Estimated by a model fitted to DFT

Q: What does ML-predicted r2SCAN+rVV10 give for V₂C(010) on top of SnSe(100) [Pnma] (remark: this method failed a lab check: work of separation)?
A: The interfacial work of separation is 2.01 J/m^2.

Q: What does ML-predicted r2SCAN+rVV10 give for RbDyO₂(10-14) on top of CuInSe₂(101)?
A: The interfacial work of separation is 0.56 J/m^2.

Task: estimate the ML-predicted r2SCAN+rVV10 result for Co₂MnGe(110) on top of VH₂(110).
Answer: interfacial work of separation 3.59 J/m^2

Q: What does ML-predicted r2SCAN+rVV10 give for Pd₂Si(10-10) on top of MgPd(110)?
A: The interfacial work of separation is 2.76 J/m^2.

Task: estimate the ML-predicted r2SCAN+rVV10 result for Fd-3m ZrMo2(100) on Fm-3m PtIn2(111).
Answer: interfacial work of separation 3.11 J/m^2

Task: estimate the ML-predicted r2SCAN+rVV10 result for WSe₂(0001) on top of KInTe₂(100).
Answer: interfacial work of separation 0.22 J/m^2

Q: What does ML-predicted r2SCAN+rVV10 give for Nb₂GaC(0001) on top of ZnGeP₂(100) (remark: this method failed a lab check: work of separation)?
A: The interfacial work of separation is 3.59 J/m^2.

Task: estimate the ML-predicted r2SCAN+rVV10 result for Pm-3m TmIn3(110) on P63/mmc Mg(0001).
Answer: interfacial work of separation 1.39 J/m^2

Q: What does ML-predicted r2SCAN+rVV10 give for Nb₂AlC(0001) on top of Nd(0001)?
A: The interfacial work of separation is 3.06 J/m^2.

Q: What does ML-predicted r2SCAN+rVV10 give for Co₂MnAl(100) on top of PtP₂(100) (remark: this method failed a lab check: work of separation)?
A: The interfacial work of separation is 3.45 J/m^2.

Task: estimate the ML-predicted r2SCAN+rVV10 result for Fd-3m Ti2C(110) on F-43m TiCoSb(110) (remark: this method failed a lab check: work of separation).
Answer: interfacial work of separation 3.08 J/m^2

Task: estimate the ML-predicted r2SCAN+rVV10 result for CuSe₂(001) on top of RuO₂(110).
Answer: interfacial work of separation 1.34 J/m^2

Q: What does ML-predicted r2SCAN+rVV10 give for MoSi₂(101) on top of BiTi₈O₇(010)?
A: The interfacial work of separation is 2.01 J/m^2.

Task: estimate the ML-predicted r2SCAN+rVV10 result for ZrSi₂(010) on top of rhombohedral Al₂O₃(11-23) (remark: this method failed a lab check: work of separation).
Answer: interfacial work of separation 2.1 J/m^2

Q: What does ML-predicted r2SCAN+rVV10 give for Sb₂S₃(101) on top of CaS(100)?
A: The interfacial work of separation is 0.42 J/m^2.

Q: What does ML-predicted r2SCAN+rVV10 give for Ti₃AlC(111) on top of Li₂S(111) (remark: this method failed a lab check: work of separation)?
A: The interfacial work of separation is 0.8 J/m^2.